Surrogate-model predictions

| Crystal | System | Method | Remark | Result |
|---|---|---|---|---|
| ferroelectric orthorhombic HfO2 | Se_O–Ti_Hf complex | estimated hybrid DFT (HSE06) | shallow levels aren't counted | transition level (2+/0) above Ev 1.87 eV |
| sapphire (Al2O3) | Be_Al–In_Al complex | ML-predicted hybrid DFT (HSE06) | shallow levels aren't counted | transition level (1-/3-) above Ev 8.03 eV |